Estimated by a model fitted to DFT

surrogate HSE06 run on 4H-CSi, magnesium incorporated on the silicon sublattice complexed with the potassium interstitial finished: binding energy of the complex for (Mg_Si–K_i)⁰ from Mg_Si⁻ + K_i⁺ (energy released on pairing) = 1 eV
ML-HSE06 run on beta-Ga2O3 [C2/m], carbon incorporated on the oxygen sublattice complexed with germanium incorporated on the gallium sublattice finished: binding energy of the complex for (C_O–Ge_Ga)⁺ from C_O⁰ + Ge_Ga⁺ (energy released on pairing) = 0.35 eV
estimated HSE06 run on wurtzite GaN [P63mc], Hf on Ga's site next to interstitial Cu finished: binding energy of the complex for (Hf_Ga–Cu_i)²⁺ from Hf_Ga⁺ + Cu_i⁺ (energy released on pairing) = -0.22 eV
surrogate HSE06 run on cubic Sc2O3 [Ia-3], Mg on Sc's site next to interstitial vanadium (V, which isn't a vacancy) finished: binding energy of the complex for (Mg_Sc–vanadium_i)⁺ from Mg_Sc⁻ + vanadium_i²⁺ (energy released on pairing) = 0.98 eV
estimated HSE06 run on HfO4Zr [Pc], barium incorporated on the zirconium sublattice complexed with a hafnium-site vacancy, ordered alloy structure finished: binding energy of the complex for (Ba_Zr–V_Hf)⁰ from Ba_Zr⁰ + V_Hf⁰ (energy released on pairing) = 2.31 eV
ML-estimated HSE06 run on theta-Al2O3, manganese incorporated on the aluminum sublattice complexed with the cobalt interstitial finished: binding energy of the complex for (Mn_Al–Co_i)⁻ from Mn_Al⁻ + Co_i⁰ (energy released on pairing) = 0.63 eV
ML-predicted HSE06 run on m-HfO2, lithium incorporated on the hafnium sublattice complexed with an oxygen interstitial finished: binding energy of the complex for (Li_Hf–O_i)⁻ from Li_Hf⁻ + O_i⁰ (energy released on pairing) = 1.55 eV
estimated HSE06 run on wurtzite OZn, sulfur incorporated on the oxygen sublattice complexed with tellurium incorporated on the oxygen sublattice finished: binding energy of the complex for (S_O–Te_O)⁰ from S_O⁰ + Te_O⁰ (energy released on pairing) = 0.06 eV
ML-predicted HSE06 run on cubic In2O3, fluorine incorporated on the oxygen sublattice complexed with iodine incorporated on the oxygen sublattice finished: binding energy of the complex for (F_O–I_O)²⁺ from F_O⁺ + I_O⁺ (energy released on pairing) = -0.12 eV
ML-estimated HSE06 run on wurtzite AlN, calcium incorporated on the aluminum sublattice complexed with niobium incorporated on the aluminum sublattice finished: binding energy of the complex for (Ca_Al–Nb_Al)⁺ from Ca_Al⁻ + Nb_Al²⁺ (energy released on pairing) = 1.25 eV
ML-estimated HSE06 run on α-quartz GeO2, calcium incorporated on the germanium sublattice complexed with scandium incorporated on the germanium sublattice finished: binding energy of the complex for (Ca_Ge–Sc_Ge)⁻ from Ca_Ge⁰ + Sc_Ge⁻ (energy released on pairing) = 1.13 eV
surrogate HSE06 run on rutile O2Sn [P4_2/mnm], calcium incorporated on the tin sublattice complexed with silicon incorporated on the tin sublattice finished: binding energy of the complex for (Ca_Sn–Si_Sn)⁰ from Ca_Sn⁰ + Si_Sn⁰ (energy released on pairing) = 1.09 eV
ML-estimated HSE06 run on diamond-cubic Ge [Fd-3m], substitutional ruthenium complexed with the lithium interstitial finished: binding energy of the complex for Fermi energy at the valence band edge (energy released on pairing) = -0.35 eV
ML-predicted HSE06 run on monoclinic O2Zr [P2_1/c], tin incorporated on the zirconium sublattice complexed with strontium incorporated on the zirconium sublattice finished: binding energy of the complex for (Sn_Zr–Sr_Zr)⁴⁻ from Sn_Zr²⁻ + Sr_Zr²⁻ (energy released on pairing) = -0.51 eV
ML-predicted HSE06 run on zinc-blende SiGe [F-43m], Sn on Ge's site next to interstitial O, an ordered alloy finished: binding energy of the complex for (Sn_Ge–O_i)⁰ from Sn_Ge⁰ + O_i⁰ (energy released on pairing) = 0.02 eV
ML-estimated HSE06 run on 3C-GaP, germanium incorporated on the gallium sublattice complexed with molybdenum incorporated on the gallium sublattice finished: binding energy of the complex for Fermi energy at the conduction band edge (energy released on pairing) = 0.39 eV
estimated HSE06 run on zincblende CdTe [F-43m], silicon incorporated on the cadmium sublattice complexed with the manganese interstitial finished: binding energy of the complex for Fermi energy at the valence band edge (energy released on pairing) = -0.82 eV
ML-HSE06 run on zincblende InP [F-43m], boron incorporated on the indium sublattice complexed with the fluorine interstitial finished: binding energy of the complex for Fermi energy at mid-gap (energy released on pairing) = 0.1 eV
ML-predicted HSE06 run on sinoite (N2OSi2), manganese incorporated on the silicon sublattice complexed with an oxygen-site vacancy finished: binding energy of the complex for Fermi energy at the valence band edge (energy released on pairing) = -0.07 eV
surrogate HSE06 run on rhombohedral AlLaO3, phosphorus incorporated on the lanthanum sublattice complexed with tungsten incorporated on the lanthanum sublattice finished: binding energy of the complex for (P_La–W_La)⁺ from P_La⁰ + W_La⁺ (energy released on pairing) = 1.08 eV
ML-HSE06 run on α-quartz O2Si, nitrogen incorporated on the oxygen sublattice complexed with a silicon-site vacancy finished: binding energy of the complex for Fermi energy at the valence band edge (energy released on pairing) = 4.84 eV
ML-estimated HSE06 run on C [Fd-3m], substitutional beryllium complexed with the fluorine interstitial finished: binding energy of the complex for (Be_C–F_i)³⁻ from Be_C²⁻ + F_i⁻ (energy released on pairing) = -1.86 eV
ML-HSE06 run on anatase O2Ti [I4_1/amd], indium incorporated on the titanium sublattice complexed with the hydrogen interstitial finished: binding energy of the complex for neutral pair from neutral constituents (energy released on pairing) = 3.01 eV
ML-HSE06 run on GaInO4Zn [P2/m], aluminum incorporated on the gallium sublattice complexed with sodium incorporated on the indium sublattice, ordered alloy structure finished: binding energy of the complex for (Al_Ga–Na_In)⁺ from Al_Ga⁰ + Na_In⁺ (energy released on pairing) = 0.05 eV